K3 P1 Pd1 S1 Sn3 (Pbca, No. 61); ML-r²SCAN; conduction-band effective mass 0.55 m₀
H26 O14 P2 S2 Sn18 (P-1, No. 2); ML-r²SCAN+rVV10; conduction-band effective mass 1.05 m₀
Cu4 O12 Pa3 Sb1 (Im-3m, No. 229); ML-r²SCAN; conduction-band effective mass 1.81 m₀
Al1 Ge2 O8 Rb2 Sc1 (C2/m, No. 12); ML-r²SCAN; conduction-band effective mass 0.47 m₀
Ba12Ge2As12Se39 (P1); ML-r²SCAN+rVV10; conduction-band effective mass 1.33 m₀
C1 Mg1 O7 P1 Rb3 (Pmmn, No. 59); ML-r²SCAN; conduction-band effective mass 0.54 m₀
Ni(ClO3)2 (nickel(II) chlorate) (P21/c, No. 14); ML-r²SCAN+U; conduction-band effective mass 7.3 m₀
PbZnO2 (Cm); ML-r²SCAN; conduction-band effective mass 0.49 m₀
Bi3 F7 Nb1 O6 Ta1 (P4/nmm, No. 129); ML-r²SCAN; conduction-band effective mass 0.75 m₀
F1 O1 P1 (P21, No. 4); ML-r²SCAN+rVV10; conduction-band effective mass 1.41 m₀
Ca3 Mn1 O4 (Pmmm, No. 47); ML-r²SCAN+U; conduction-band effective mass 0.60 m₀
SrHfS3 (strontium hafnium sulfide) (Pmc21, No. 26); ML-r²SCAN; conduction-band effective mass 0.52 m₀
Cl1 F4 Li1 (I-4, No. 82); ML-r²SCAN+rVV10; conduction-band effective mass 2.9 m₀
Ba1 Cr2 Ni1 O8 (R-3, No. 148); ML-r²SCAN; conduction-band effective mass 7.0 m₀
C12H14O4Zn (P-4, No. 81); ML-r²SCAN; conduction-band effective mass 4.8 m₀
H14 Sb3 Si15 (P-1, No. 2); ML-r²SCAN+rVV10; conduction-band effective mass 0.71 m₀
F4 Ni1 Sn1 (P31m, No. 157); ML-r²SCAN+U; conduction-band effective mass 2.05 m₀
Cs3 F9 Pb2 Sr1 (P-3m1, No. 164); ML-r²SCAN; conduction-band effective mass 0.93 m₀
F5 Hf1 O1 Y1 (Pmc21, No. 26); ML-r²SCAN; conduction-band effective mass 5.9 m₀
O6 Po1 Ti2 (Pnma, No. 62); ML-r²SCAN; conduction-band effective mass 2.12 m₀
Li8SiO6 (octalithium silicate) (P63cm, No. 185); ML-r²SCAN; conduction-band effective mass 0.65 m₀
Ag1 In5 Se8 (P-42m, No. 111); ML-r²SCAN+rVV10; conduction-band effective mass 0.138 m₀
Ba1 Br1 Cl1 O4 Sb2 Sr1 (P1, No. 1); ML-r²SCAN+rVV10; conduction-band effective mass 0.92 m₀
C6 N6 Na2 Pt1 (Pc, No. 7); ML-r²SCAN; conduction-band effective mass 6.4 m₀
As2 Mg2 Se5 (P-1, No. 2); ML-r²SCAN; conduction-band effective mass 0.45 m₀
B1 Se1 Te1 (P-1, No. 2); ML-r²SCAN+rVV10; conduction-band effective mass 0.57 m₀
Hf1 Na2 S6 Y2 (C2/m, No. 12); ML-r²SCAN+rVV10; conduction-band effective mass 0.67 m₀
C12H10MnSb4O10 (P21/c, No. 14); ML-r²SCAN+rVV10; conduction-band effective mass 2.69 m₀
Na2CdZr(C2O4)4·8H2O (I-4); ML-r²SCAN+rVV10; conduction-band effective mass 11.7 m₀
In1 Mg1 S4 Y1 (Imma, No. 74); ML-r²SCAN; conduction-band effective mass 0.254 m₀
As2 Cd1 Na4 (R-3m, No. 166); ML-r²SCAN+rVV10; conduction-band effective mass 0.193 m₀
K1 O8 S2 Tb1 (P-1, No. 2); ML-r²SCAN; conduction-band effective mass 4.5 m₀